Estimated by a model fitted to DFT

{"formula": "film of hexagonal Nb4AlC3(0001) on trigonal Li2CeP2(0001)", "xc": "estimated r2SCAN+rVV10", "remark": "this method failed a lab check: work of separation", "work of separation [J/m²]": 2.08}
{"formula": "film of orthorhombic Ir2Si(001) on orthorhombic Ba3GeO(010)", "xc": "estimated r2SCAN+rVV10", "remark": "this method failed a lab check: work of separation", "work of separation [J/m²]": 1.69}
{"formula": "film of monoclinic TaSb2(20-1) on cubic VRh3(100)", "xc": "estimated r2SCAN+rVV10", "work of separation [J/m²]": 3.22}
{"formula": "Pmmn Cu3Al(100) on P63/mmc Mg(10-10)", "xc": "estimated r2SCAN+rVV10", "work of separation [J/m²]": 2.01}
{"formula": "film of orthorhombic ZrTe5(010) on orthorhombic Ga(001)", "xc": "estimated r2SCAN+rVV10", "work of separation [J/m²]": 0.39}
{"formula": "film of cubic Ta(110) on trigonal CaMg2N2(10-11)", "xc": "estimated r2SCAN+rVV10", "remark": "this method failed a lab check: work of separation", "work of separation [J/m²]": 1.53}
{"formula": "film of cubic YH2(111) on hexagonal MoSe2(0001)", "xc": "estimated r2SCAN+rVV10", "remark": "this method failed a lab check: work of separation", "work of separation [J/m²]": 0.72}
{"formula": "Pnma ThS2(001) on P21/c ZrO2(110)", "xc": "estimated r2SCAN+rVV10", "work of separation [J/m²]": 1.25}
{"formula": "Zr(0001)/orthorhombic perovskite-structured NaTaO3(120)", "xc": "estimated r2SCAN+rVV10", "remark": "this method failed a lab check: a work of adhesion's change between two substrates", "work of separation [J/m²]": 2.27}
{"formula": "P6/mmm YB2(10-11) on Fddd TiSi2(111)", "xc": "estimated r2SCAN+rVV10", "work of separation [J/m²]": 2.76}
{"formula": "P4/mcc NbTe4(100) on P2/c LuTaO4(11-1)", "xc": "estimated r2SCAN+rVV10", "remark": "this method failed a lab check: work of separation", "work of separation [J/m²]": 0.36}
{"formula": "film of cubic MgPd(110) on rhombohedral PtTe(0001)", "xc": "estimated r2SCAN+rVV10", "work of separation [J/m²]": 1.29}